# Approximate values from a learned model

When the MgSnO$_{2}$–4H-SiC interface is calculated with ML-r2SCAN with hybrid band edges (remark: a learned potential made the glass; this method failed a lab check), the conduction-band offset (insulator minus the semiconductor) is -1.3 eV. When the Hf$_{0.6}$Si$_{0.4}$O$_{2}$–InAlAs$_{2}$ interface is calculated with ML-r2SCAN with hybrid band edges (remark: a learned potential made the glass; this method failed a lab check), the conduction-band offset (insulator minus the semiconductor) is 2.3 eV. We ran ML-r2SCAN with hybrid band edges on the Zr$_{0.8}$Nb$_{0.2}$O$_{2.1}$–Si$_{3}$Ge interface (remark: a learned potential made the glass; this method failed a lab check) and found that its conduction-band offset (insulator minus the semiconductor) is 0.9 eV. We ran ML-r2SCAN with hybrid band edges on amorphous DyLaO3 on InGaAs2 (remark: a learned potential made the glass; this method failed a lab check; 4f levels left out) and found that its conduction-band offset (insulator minus the semiconductor) is 2.6 eV.